Machine-learning estimates for possibly hypothetical materials (not simulated directly)

| formula | functional | remark | result |
|---|---|---|---|
| CaCd on amorphous Al2O3 with 4.5 O/nm² between them | ML-DFT (r2SCAN) | a learned potential made the glass; this method failed a lab check | Φm,eff 3.57 eV |
| Cu (110)/single-layer BiOBr contact | ML-r²SCAN+rVV10 | - | ideal work of separation (unrelaxed) 0.55 J/m2 |